PbZrO$_3$/Sr$_{0.5}$Ca$_{0.5}$HfO$_3$ heterojunction, coherently strained to (001)-oriented AgTaO$_3$ by an ML model of a dielectric-dependent hybrid+SOC (remark: this method failed a lab check) → VBM of PbZrO$_3$ relative to Sr$_{0.5}$Ca$_{0.5}$HfO$_3$ 1.26 eV
In4Ag16SbAs3 in P4/mmm by ML-r2SCAN meta-GGA → shear modulus 19.5 GPa